Approximate values from a learned model (not simulated directly):

amorphous SiO$_2$/HfO$_2$ with a mixed-oxide dipole layer (75% Na, 25% Nd) / ML-r2SCAN (remark: a learned potential made the glass; this method failed a lab check; the HfO2 is largely crystalline) / V$_t$ shift: -1.378 V
La2Zn3O6 in Ia-3 / ML-r2SCANh / static dielectric constant κ: 17.1